Approximate values from a learned model for real and hypothetical materials (not simulated directly):

According to ML-r2SCAN with HSE06 band edges, a Ra antisite on the Ca site (Ra<sub>Ca</sub>) in RaCaO<sub>2</sub> (#62) (in the growth that favours it most) (remark: further charges may be stable) has a formation energy with Fermi level in mid gap of 0.94 eV.
According to ML-DD-RSH-CAM, Sb at the Ge position (Sb<sub>Ge</sub>) in olivine-type Mg<sub>2</sub>GeSe<sub>4</sub> (remark: further charges may be stable) has a transition level above valence band (+1/0) of 1.92 eV.
At the ML-DFT-r2SCAN level, Sr<sub>4</sub>PtIn<sub>3</sub> (#25) shows a shear modulus of 15.5 GPa.
At the ML-DFT-r2SCAN level, amorphous Al<sub>2</sub>O<sub>3</sub> covered by Mo<sub>3</sub>Re (remark: a learned potential made the glass; this method failed a lab check) shows an effective work function of 3.98 eV.
According to ML-DFT-r2SCAN, monoclinic Gd<sub>2</sub>MoO<sub>6</sub> has a formation energy of -3.14 eV/atom.
According to ML-r2SCAN+rVV10, ZrMo2C2 (C2/c) has an estimated band gap of 0.00 eV.
At the ML-DFT-r2SCAN level, an yttrium orthotantalate(201) slab (#113) shows an ionization potential of 6.89 eV.
At the ML-DFT-r2SCAN level, Sc<sub>6</sub>NS<sub>2</sub> (#14) shows a plasma frequency of 1.71 eV.